Formula  Symmetry  System  Method  Result
(010) orthorhombic CaScRh surface  Cmcm  -  ML-RPBE  OOH adsorption energy (RPBE) 1.63 eV
ScV2Al4  Pmn21  (010) surface  ML-DFT-r2SCAN  fluorine adsorption energy calculated with the r²SCAN functional -2.20 eV
(10-14) rhombohedral CaNi6Al12 surface  R-3m  -  ML-DFT-r2SCAN  fluorine adsorption energy calculated with the r²SCAN functional -2.26 eV
(121) orthorhombic BaCu2S3 surface  Immm  -  ML-RPBE  RPBE ΔE_ads(*N) 1.77 eV